Estimated by a model fitted to DFT

{"formula": "BaPd(010) (Cmcm) with a Nb₃Pt(100) (Pm3̄n) overlayer", "xc": "surrogate r2SCAN+rVV10", "work of separation [J/m²]": 1.97}
{"formula": "Rh₂P(100) (Fm3̄m) with an Al(100) (Fm3̄m) overlayer", "xc": "surrogate r2SCAN+rVV10", "work of separation [J/m²]": 6.05}
{"formula": "TaN(101̄1) (P6̄2m) with a TiIr₃(110) (Pm3̄m) overlayer", "xc": "surrogate r2SCAN+rVV10", "work of separation [J/m²]": 4}
{"formula": "MnO₂(101) (P4₂/mnm) with a RbDyO₂(101̄1) (R3̄m) overlayer", "xc": "surrogate r2SCAN+rVV10", "work of separation [J/m²]": 1.36}
{"formula": "HoHg(110) (Pm3̄m) with a Ti₂AlC(0001) (P6₃/mmc) overlayer", "xc": "surrogate r2SCAN+rVV10", "work of separation [J/m²]": 3.02}
{"formula": "GaSb(111)B (F4̄3m) with a ZnTe(111)B (F4̄3m) overlayer", "xc": "surrogate r2SCAN+rVV10", "work of separation [J/m²]": 0.6}
{"formula": "Ta₂C(0001) (P3̄m1) with a NdPt₂(110) (Fd3̄m) overlayer", "xc": "surrogate r2SCAN+rVV10", "work of separation [J/m²]": 4.34}
{"formula": "Pa-3 PdAs2(111) on R-3m SrSn2As2(0001)", "xc": "surrogate r2SCAN+rVV10", "work of separation [J/m²]": 1.12}
{"formula": "Li₃N(112̄0) (P6/mmm) with an YGe₃(010) (Cmcm) overlayer", "xc": "surrogate r2SCAN+rVV10", "remark": "this method failed a lab check: work of separation", "work of separation [J/m²]": 2.01}
{"formula": "Au(100) (Fm3̄m) with a NdSe(100) (Fm3̄m) overlayer", "xc": "surrogate r2SCAN+rVV10", "work of separation [J/m²]": 2.05}
{"formula": "BiNbO₄(110) (Pnna) with a MnO₂(101) (P4₂/mnm) overlayer", "xc": "surrogate r2SCAN+rVV10", "work of separation [J/m²]": 1.65}
{"formula": "RbHoS₂(0001) (R3̄m) with a ScAl₃(100) (Pm3̄m) overlayer", "xc": "surrogate r2SCAN+rVV10", "remark": "this method failed a lab check: work of separation", "work of separation [J/m²]": 0.25}